Predictions of a model fitted to DFT (not first-principles results):

[ML-HSE06 hybrid DFT] Ge5O(AsO4)6 in R-3c: heat of formation = -1.38 eV per atom